Properties predicted by machine learning for known or invented materials (not simulated directly):

Calculations on amorphous As50Nb50 with ML-r2SCAN with HSE06's shift (remark: a learned potential made the glass; this method failed a lab check) yield an estimated Tauc gap energy ET of 2.5 eV. With ML-r2SCAN with HSE06's shift, we obtain for a-Ta2O5-La2O3 (molar ratio 55:45) (remark: a learned potential made the glass; this method failed a lab check) an estimated Tauc gap energy ET of 5.0 eV. Calculations on a-Se97Ge3 with ML-r2SCAN with HSE06's shift (remark: a learned potential made the glass; this method failed a lab check) yield an estimated Tauc gap energy ET of 1.5 eV. With ML-r2SCAN with HSE06's shift, we obtain for amorphous Hf42Sb33Se25 (remark: a learned potential made the glass; this method failed a lab check) an estimated Tauc gap energy ET of 1.8 eV. Calculations on a-Al2O3-TiO2 (molar ratio 49.3:50.7) with ML-r2SCAN with HSE06's shift (remark: a learned potential made the glass; this method failed a lab check) yield an estimated Tauc gap energy ET of 4.3 eV. Calculations on amorphous Ti57Y43 oxide with ML-r2SCAN with HSE06's shift (remark: a learned potential made the glass; this method failed a lab check) yield an estimated Tauc gap energy ET of 4.3 eV. Calculations on a-ZrO2-Y2O3-Al2O3 (molar ratio 84.4:8.1:7.5) with ML-r2SCAN with HSE06's shift (remark: a learned potential made the glass; this method failed a lab check) yield an estimated Tauc gap energy ET of 5.2 eV. Calculations on a-Zn0.81Mg0.19O0.59N0.28 with ML-r2SCAN with HSE06's shift (remark: a learned potential made the glass; this method failed a lab check) yield an estimated Tauc gap energy ET of 2.0 eV. Calculations on amorphous Ni64Hf31Nb5 oxide with ML-r2SCAN with HSE06's shift (remark: a learned potential made the glass; this method failed a lab check) yield an estimated Tauc gap energy ET of 4.3 eV. With ML-r2SCAN with HSE06's shift, we obtain for amorphous Sr58La42 oxide (remark: a learned potential made the glass; this method failed a lab check) an estimated Tauc gap energy ET of 4.2 eV. With ML-r2SCAN with HSE06's shift, we obtain for a-Te55Sb27Ag18 (remark: a learned potential made the glass; this method failed a lab check) an estimated Tauc gap energy ET of 0.5 eV. Calculations on amorphous Nb8Ge4Se88 with ML-r2SCAN with HSE06's shift (remark: a learned potential made the glass; this method failed a lab check) yield an estimated Tauc gap energy ET of 1.4 eV. With ML-r2SCAN with HSE06's shift, we obtain for amorphous B2O3-doped Al2O3 (3 mol% B2O3) (remark: a learned potential made the glass; this method failed a lab check) an estimated Tauc gap energy ET of 5.6 eV. With ML-r2SCAN with HSE06's shift, we obtain for a-Ge42S35Te23 (remark: a learned potential made the glass; this method failed a lab check) an estimated Tauc gap energy ET of 0.8 eV. With ML-r2SCAN with HSE06's shift, we obtain for a-HfO2-Sc2O3-Al2O3 (molar ratio 54:24.1:21.9) (remark: a learned potential made the glass; this method failed a lab check) an estimated Tauc gap energy ET of 5.6 eV. With ML-r2SCAN with HSE06's shift, we obtain for a-B2O3-TiO2 (molar ratio 51.5:48.5) (remark: a learned potential made the glass; this method failed a lab check) an estimated Tauc gap energy ET of 4.5 eV. Calculations on amorphous Co85Hf10Sc5 oxide with ML-r2SCAN with HSE06's shift (remark: a learned potential made the glass; this method failed a lab check) yield an estimated Tauc gap energy ET of 3.8 eV. With ML-r2SCAN with HSE06's shift, we obtain for a-Te59As27Se14 (remark: a learned potential made the glass; this method failed a lab check) an estimated Tauc gap energy ET of 0.7 eV. With ML-r2SCAN with HSE06's shift, we obtain for amorphous Si52Mo48 oxynitride with 44% N (remark: a learned potential made the glass; this method failed a lab check) an estimated Tauc gap energy ET of 3.2 eV. With ML-r2SCAN with HSE06's shift, we obtain for amorphous Ta47Ti31Zr22 oxide (remark: a learned potential made the glass; this method failed a lab check) an estimated Tauc gap energy ET of 4.4 eV. Calculations on a-Ge57P29Se14 with ML-r2SCAN with HSE06's shift (remark: a learned potential made the glass; this method failed a lab check) yield an estimated Tauc gap energy ET of 0.5 eV. With ML-r2SCAN with HSE06's shift, we obtain for a-Ge47Ga31Zr22 (remark: a learned potential made the glass; this method failed a lab check) an estimated Tauc gap energy ET of 1.6 eV. Calculations on a-In2O3-TiO2-Bi2O3-Nb2O5 (molar ratio 25.4:46.2:18.5:10) with ML-r2SCAN with HSE06's shift (remark: a learned potential made the glass; this method failed a lab check) yield an estimated Tauc gap energy ET of 3.7 eV. Calculations on a-Al2O3-Ta2O5 (molar ratio 52:48) with ML-r2SCAN with HSE06's shift (remark: a learned potential made the glass; this method failed a lab check) yield an estimated Tauc gap energy ET of 4.9 eV.